# Output of a DFT surrogate for possibly hypothetical materials

When a hexagonal Dy (10-11) contact on hexagonal PrBr3 (11-20) is calculated with ML-r²SCAN+rVV10 with HSE06 band edges (remark: this method failed a lab check; 4f levels left out), the n-type SBH is 0.6 eV.
We ran ML-r²SCAN+rVV10 with HSE06 band edges on a rutile IrO2 (100) contact on tetragonal SnO (001) (remark: this method failed a lab check) and found that its n-type SBH is 0.0 eV.
When P63/mmc Nb4AlC3(0001) on P63/mmc BN(0001) is calculated with ML-r²SCAN+rVV10 with HSE06 band edges (remark: this method failed a lab check), the n-type SBH is 2.1 eV.
We ran ML-r²SCAN+rVV10 with HSE06 band edges on an orthorhombic YSi (010) contact on cubic ZrO2 (111) (remark: this method failed a lab check) and found that its n-type SBH is 0.5 eV.
We ran ML-r²SCAN+rVV10 with HSE06 band edges on a monoclinic CuAl (10-1) contact on cubic Rb2Te (110) (remark: this method failed a lab check) and found that its n-type SBH is 0.6 eV.
When Pmmn TaNi3(010) on Pnma GeS(001) is calculated with ML-r²SCAN+rVV10 with HSE06 band edges (remark: this method failed a lab check), the n-type SBH is 1.0 eV.
When a β-Mo2N (101) contact on SiO2 (101) (P41212) is calculated with ML-r²SCAN+rVV10 with HSE06 band edges (remark: this method failed a lab check), the n-type SBH is 2.8 eV.
We ran ML-r²SCAN+rVV10 with HSE06 band edges on an antifluorite Rh2P (110) contact on orthorhombic BaI2 (100) (remark: this method failed a lab check) and found that its n-type SBH is 1.7 eV.